Rough figures, taken from calculations and perturbed at random

Task: estimate the approximate HSE06 result for a single S atom replacing O in the first coordination shell of Ag on the Zn sublattice in wurtzite ZnO.
Answer: Fermi-level-dependent binding energy at the conduction band's bottom -0.05 eV

Q: What does approximate HSE06 give for As substituting for Si paired with substitutional C on the O site at nearest-neighbour distance in α-quartz SiO2 (remark: As_Si–C_O can rearrange into a lower defect)?
A: The binding energy when E_F lies at mid-gap is 2.98 eV.